# Neural-network predictions for known or invented materials (not simulated directly)

Calculations on europium manganese phosphide (EuMn2P2) (Cm, no. 8) with ML-r2SCAN yield a longitudinal speed of sound of 4.5 km s⁻¹.